compound & space group & case & theory & E_surf [J m⁻²] \\
\hline
CaWV & Imma & (101) surface & ML-PBEsol & 1.23 \\
BaSrB2Pd12Se2 & Cm & (101) surface & ML-r2SCAN & 1.04 \\